Calculated results with some random noise added

- monoclinic HfO2, nearest-neighbor pair of yttrium at a hafnium site and yttrium at a hafnium site: approximate HSE06 binding energy when E_F lies at mid-gap 0.18 eV
- 4H-SiC, S_C-N_i pair: approximate HSE06 (remark: N_i can rearrange into a lower defect) reaction energy gain for S_C(+2) + N_i(-1) → S_C–N_i(+1) 1.29 eV